{"formula": "F-43m InP(110) on I-4 ZnAl2Te4(100)", "xc": "ML-r2SCAN+rVV10 with HSE06 band edges", "valence offset (film less substrate) [eV]": 0.27}
{"formula": "C (110) (diamond structure) covered by Be (0001)", "xc": "ML-r2SCAN+rVV10", "remark": "this method failed a lab check", "work of separation [J/m²]": 4.06}
{"formula": "Y8Ga3As10Pd8Rh7", "sg": "Pm", "case": "(001) surface", "xc": "ML-r2SCAN", "surface energy [J/m²]": 1.23}
{"formula": "KMg₅InGeSb₅Pd₂", "sg": "P3m1, no. 156", "xc": "ML-rev-vdW-DF2", "predicted band gap [eV]": 0.00}
{"formula": "Rb₂HfCl₆", "sg": "Fm3̄m, no. 225", "xc": "ML-HSE06", "predicted band gap [eV]": 5.41}
{"formula": "1L-ZrS₃ supported on Zn (0001)", "xc": "ML-r2SCAN+rVV10", "unrelaxed work of separation [J/m²]": 0.42}
{"formula": "Ba2AuH4", "sg": "P1", "case": "(1-10) surface", "xc": "ML-r2SCAN+rVV10", "surface energy [J/m²]": 0.54}
{"formula": "MgNi₂H₃", "sg": "Cmce, no. 64", "xc": "ML-r2SCAN", "predicted band gap [eV]": 0.00}
{"formula": "HfMn₂Sn₅(110) surface", "sg": "I4/mmm, no. 139", "xc": "ML-r2SCAN", "surface energy [J/m²]": 0.66}
{"formula": "Hf₄C₂PS(101̄0) surface", "sg": "P6̄m2, no. 187", "xc": "ML-r2SCAN", "surface energy [J/m²]": 1.83}
{"formula": "film of trigonal NiTe₂ (0001) on hexagonal MoTe₂ (0001)", "xc": "ML-r2SCAN+rVV10", "remark": "this method failed a lab check", "work of separation [J/m²]": 0.35}
{"formula": "Mg₄Mn₄O₁₁", "sg": "P2₁, no. 4", "xc": "ML-r2SCAN+U", "mean electron effective mass [electron masses]": 4.4}